Estimated by a model fitted to DFT

compound	theory	remark	result
indium (101)/Cu$_3$Au (110)	ML-r2SCAN+rVV10	-	interface separation energy 2.2 J/m²
silver selenate (001)/TcP$_3$ (100)	ML-r2SCAN+rVV10	-	interface separation energy 1.6 J/m²
zinc hexafluorostannate (01$\bar{1}$2)/cubic gallium nitride (110)	ML-r2SCAN+rVV10	-	interface separation energy 0.9 J/m²
zirconium monosulfide (001)/barium fluoride (111)	ML-r2SCAN+rVV10	this method failed a lab check: work of separation	interface separation energy 0.8 J/m²
PrHg (110)/copper aluminum disulfide (101)	ML-r2SCAN+rVV10	this method failed a lab check: work of separation	interface separation energy 1.6 J/m²
SrPd$_5$ (0001)/zirconium monosulfide (001)	ML-r2SCAN+rVV10	-	interface separation energy 2 J/m²
Fm-3m YB12(111) on P63/mmc Tm(10-10)	ML-r2SCAN+rVV10	-	interface separation energy 4.6 J/m²
AlInAs$_2$ (001) [zincblende (100)]/Bi$_2$OS$_2$ (001)	ML-r2SCAN+rVV10	-	interface separation energy 0.6 J/m²
hafnium oxide (010) [Pbca]/Bi$_2$Te$_2$Se (0001)	ML-r2SCAN+rVV10	-	interface separation energy 0.4 J/m²
P21/c Co2Al9(011) on P63mc AlN(10-10)	ML-r2SCAN+rVV10	this method failed a lab check: work of separation	interface separation energy 2.3 J/m²
dinickel boride (110)/dicesium trisulfide (110)	ML-r2SCAN+rVV10	this method failed a lab check: work of separation	interface separation energy 1 J/m²
film of titanium aluminide (101) on niobium disilicide (11$\bar{2}$1)	ML-r2SCAN+rVV10	this method has passed no lab check, and failed one on pairs that react	work of interfacial separation per unit area 3.6 J/m²
gold (100)/BaAg$_5$ (10$\bar{1}$0)	ML-r2SCAN+rVV10	-	interface separation energy 2.2 J/m²
P63/mmc Tl(10-11) on Pmc21 ScAlN2(010) [wurtzite (10-10)]	ML-r2SCAN+rVV10	this method failed a lab check: work of separation	interface separation energy 1.1 J/m²
calcium magnesium nitride (10$\bar{1}$1)/lanthanum oxysulfide (0001)	ML-r2SCAN+rVV10	-	interface separation energy 1 J/m²
Ba$_2$ZrS$_4$ (001)/NdPdBi (110)	ML-r2SCAN+rVV10	-	interface separation energy 0.8 J/m²
P-62m Pd2Si(10-10) on Fm-3m RbCl(110)	ML-r2SCAN+rVV10	this method failed a lab check: work of separation	interface separation energy 0.6 J/m²
zirconium diboride (10$\bar{1}$1)/NbBO$_4$ (110)	ML-r2SCAN+rVV10	this method failed a lab check: work of separation	interface separation energy 1.8 J/m²
Ru$_2$Si (010)/Ti$_2$GaC (0001)	ML-r2SCAN+rVV10	-	interface separation energy 5.4 J/m²
tantalum (110)/Ba$_4$Sb$_2$O (001)	ML-r2SCAN+rVV10	this method failed a lab check: work of separation	interface separation energy 1.3 J/m²
LuPd (110)/indium tantalate (010)	ML-r2SCAN+rVV10	this method failed a lab check: work of separation	interface separation energy 2.7 J/m²
film of nickel (111) on ruthenium monosilicide (110)	ML-r2SCAN+rVV10	this method has passed no lab check, and failed one on pairs that react	work of interfacial separation per unit area 4 J/m²
cesium auride (110)/copper indium sulfide (101)	ML-r2SCAN+rVV10	-	interface separation energy 0.9 J/m²
TaNi$_3$ (001)/Ca$_3$BiN (110)	ML-r2SCAN+rVV10	this method failed a lab check: work of separation	interface separation energy 1.5 J/m²